Properties predicted by machine learning

Calculations on LaScO3/La0.5Y0.5LuO3 on LaAlO3(001) with an ML model of a dielectric-dependent hybrid + spin-orbit coupling (remark: this method failed a lab check) yield an electron barrier from the first layer into the second of 0.73 eV.